Neural-network predictions for real and hypothetical materials (not simulated directly).

Formula & Functional & Remark & Result \\
\hline
a-Ga–Zr–Sc–O–N (21.3 at.% Ga, 16.8 at.% Zr, 2.9 at.% Sc, 37.8 at.% O and 21.3 at.% N) & ML-r2SCAN & a learned potential made the glass & predicted electronic band gap taking tail states into account 2.72 eV \\
a-Al–In–O–N (36.5 at.% Al, 4.1 at.% In, 56.4 at.% O and 3 at.% N) & ML-r2SCAN & a learned potential made the glass & predicted electronic band gap taking tail states into account 3.25 eV \\
a-ScSbTe (atomic ratio Sc:Sb:Te = 4:12:84) & ML-HSE06 & a learned potential made the glass & predicted gap without tail states 1.12 eV \\
a-Si–Al–Sr–O (17.7 at.% Si, 13.6 at.% Al, 6.4 at.% Sr and 62.3 at.% O) & ML-r2SCAN & a learned potential made the glass & predicted electronic band gap taking tail states into account 4.41 eV \\
a-GeSiTeSe (atomic ratio Ge:Si:Te:Se = 22:18:45:15) & ML-r2SCAN+D3 & a learned potential made the glass & predicted gap without tail states 1.25 eV \\
a-SiAsTeS (atomic ratio Si:As:Te:S = 10:8:14:68) & ML-HSE06 & a learned potential made the glass & predicted gap without tail states 2.34 eV \\
amorphous Sb95Al5 oxide & ML-r2SCAN & a learned potential made the glass & predicted electronic band gap taking tail states into account 2.36 eV \\
a-GeTeSe (atomic ratio Ge:Te:Se = 24:47:29) & ML-HSE06 & a learned potential made the glass & predicted gap without tail states 1.57 eV \\
a-Al–Te–O (23 at.% Al, 14.1 at.% Te and 62.8 at.% O) & ML-r2SCAN & a learned potential made the glass & predicted electronic band gap taking tail states into account 2.90 eV \\
a-Si–Mg–O–N (24.9 at.% Si, 15.2 at.% Mg, 49.7 at.% O and 10.2 at.% N) & ML-r2SCAN & a learned potential made the glass & predicted electronic band gap taking tail states into account 3.58 eV \\
a-GeSiS (atomic ratio Ge:Si:S = 22:32:46) & ML-HSE06 & a learned potential made the glass & predicted gap without tail states 2.29 eV \\
a-GeSeS (atomic ratio Ge:Se:S = 16:38:46) & ML-HSE06 & a learned potential made the glass & predicted gap without tail states 2.74 eV \\
a-Si–Mg–Al–O (15.7 at.% Si, 12.6 at.% Mg, 11 at.% Al and 60.6 at.% O) & ML-r2SCAN & a learned potential made the glass & predicted electronic band gap taking tail states into account 4.24 eV \\
a-GeAsSb (atomic ratio Ge:As:Sb = 20:33:47) & ML-r2SCAN+D3 & a learned potential made the glass & predicted gap without tail states 1.09 eV \\
a-Si–Sc–O–N (31.1 at.% Si, 3.8 at.% Sc, 59.2 at.% O and 5.9 at.% N) & ML-HSE06 & a learned potential made the glass & predicted electronic band gap taking tail states into account 4.99 eV \\
a-Si–Y–Al–O–N (21 at.% Si, 14.6 at.% Y, 4 at.% Al, 41.7 at.% O and 18.7 at.% N) & ML-HSE06 & a learned potential made the glass & predicted electronic band gap taking tail states into account 4.48 eV \\
amorphous Si84Al10Ti6 oxide & ML-HSE06 & a learned potential made the glass & predicted electronic band gap taking tail states into account 5.01 eV \\
a-SiSb (atomic ratio Si:Sb = 23:77) & ML-HSE06 & a learned potential made the glass & predicted gap without tail states 1.35 eV \\
a-GeSbSe (atomic ratio Ge:Sb:Se = 20:9:71) & ML-HSE06 & a learned potential made the glass & predicted gap without tail states 2.22 eV \\
a-AsSeS (atomic ratio As:Se:S = 13:21:66) & ML-HSE06 & a learned potential made the glass & predicted gap without tail states 2.77 eV \\
a-Si–Sr–O–N (31.9 at.% Si, 3.5 at.% Sr, 58.7 at.% O and 5.8 at.% N) & ML-HSE06 & a learned potential made the glass & predicted electronic band gap taking tail states into account 4.85 eV \\
amorphous Si92Sr8 oxide & ML-r2SCAN & a learned potential made the glass & predicted electronic band gap taking tail states into account 4.56 eV \\
amorphous Si70Sc22Y8 oxide & ML-r2SCAN & a learned potential made the glass & predicted electronic band gap taking tail states into account 4.46 eV \\
a-Si–Mg–La–O–N (33.4 at.% Si, 1.8 at.% Mg, 1.1 at.% La, 50.3 at.% O and 13.4 at.% N) & ML-HSE06 & a learned potential made the glass & predicted electronic band gap taking tail states into account 4.73 eV \\